README: all listed values are machine-learned estimates of what the stated method would give and should not be cited as calculations or measurements. Some random noise has been added.

The entry for the La–Pd complex (La(Ti)–Pd(i)) in tetragonal strontium titanium trioxide (I4/mcm) records the surrogate DFT-HSE06 binding energy for neutral defects (isolated defects minus complex) as 3.5 eV.
The surrogate DFT-r2SCAN functional places the best-site segregation energy for one sulfur atom in an interstitial position at the interface that Ge(110) forms with Mo<sub>3</sub>Si (A15) (remark: an idealized interface) at -1.7 eV.
The surrogate DFT-HSE06 value of the binding energy (positive if they attract) (between neutral defects) for interstitial Ta next to interstitial Ti in diamond cubic Si (Fd-3m) is about 0.8 eV.
The value we adopt for the surrogate DFT-HSE06 binding energy (positive if they attract) (between neutral defects) of a defect pair of palladium in an interstitial position and substitutional bismuth on the aluminum site in rhombohedral perovskite lanthanum aluminium oxide is about 1.4 eV.
For selenium occupying one Si site at the interface of SiGe(100) with an overlayer of Rh<sub>2</sub>Si (remark: an idealized interface), the segregation energy (final minus initial energy as the dopant leaves the semiconductor interior for the best interface site) at the surrogate DFT-r2SCAN level of theory is -1.9 eV.
For the H_i defect at an interface site in the PtSi/Ge(110) stack (remark: an idealized interface), the energy of segregation (dopant at the optimal interface site minus dopant in the semiconductor) at the surrogate DFT-r2SCAN level of theory is -0.66 eV.
We report the surrogate r2SCAN+rVV10 work of separation for the Pt(111)/α-cristobalite-type SiO<sub>2</sub>(101) interface with 11.0 atoms/nm² of sulfur (remark: this method failed a lab check: a work of adhesion's change between two substrates) as 0.4 J/m^2.
